These calculated values have been blurred a little, so none is exact

crystal, space group, case, method, remark, result
InGaZnO4, -, "interstitially diffusing Br with charge +1, ordered crystalline", approximate HSE06, -, hopping barrier for long-range diffusion (along [0 1 0]) 1.47 eV
ZrO2, -, "+3 state of Cl on O moving with a neighbouring V_O, monoclinic", approximate r2SCAN, -, rate-limiting migration barrier (within the (1 0 0) plane) 2.4 eV
AlAs, -, "Hf_int with charge +1, zinc-blende, unpaired electrons: 3", approximate r2SCAN, "If the spin changes on the way, to 1 unpaired electrons, the barrier in r2SCAN could be as low as 1.39 eV", diffusion barrier (in all three dimensions) 2.27 eV
SiO2, P3221, "Pd migration by the interstitial mechanism, α-quartz, charge 0", approximate r2SCAN, -, rate-limiting migration barrier (along [0 0 1]) 0.36 eV